Ga<sub>4</sub>GeSb<sub>2</sub>Te in #121, beryllium incorporated on the gallium sublattice (Be<sub>Ga</sub>), in the growth limit that most favours this defect by ML-r2SCAN+rVV10 with HSE06 band edges (remark: further charges may be stable) -> formation energy with Fermi level at valence band top (charge -1) 0.9 eV
Ge<sub>4</sub>BiSbS<sub>2</sub> in #10 by ML-r2SCAN+rVV10 -> least unscreened plasma energy over polarisations 2.6 eV